Task: estimate the ML-DFT-r2SCAN result for Fe50Ta24Co19B7 amorphous alloy (at.%) (remark: a learned potential made the glass; the modulus is about 15% above a fully relaxed glass's).
Answer: Young's modulus 158 GPa

Task: estimate the ML-r2SCAN+rVV10 result for a-Hf0.58Zr0.24Al0.18O1.69N0.15 (remark: a learned potential made the glass).
Answer: Young's modulus 152 GPa